Machine-learning estimates for possibly hypothetical materials.

According to ML-r²SCAN+rVV10, the (001) facet of monoclinic Zr2Sb4O11F6 (P21/m, #11) has an ionisation energy of 8.8 eV.
At the ML-r²SCAN level, the (0001) facet of rhombohedral NaBiO3 (sodium bismuthate) (R-3, #148) shows an ionisation energy of 6.1 eV.
At the ML-r²SCAN level, the (310) facet of tetragonal Zn4CdS5 (I4/m, #87) shows an ionisation energy of 5.6 eV.
According to ML-r²SCAN, the (10-2) facet of monoclinic LaMgNbO5 (C2/c, #15) has an ionisation energy of 6.2 eV.
At the ML-r²SCAN level, the (10-1) facet of monoclinic Ba3(BO3)2 (barium orthoborate) (C2/m, #12) shows an ionisation energy of 4.0 eV.
At the ML-r²SCAN level, the (001) facet of triclinic MoO(SO4) (P-1, #2) shows an ionisation energy of 5.9 eV.
According to ML-r²SCAN, the (301) facet of tetragonal ZnCoSe2O8 (P42/m, #84) has an ionisation energy of 7.1 eV.
At the ML-r²SCAN level, the (110) facet of tetragonal CuBe2AlSe4 (I-42m, #121) shows an ionisation energy of 5.6 eV.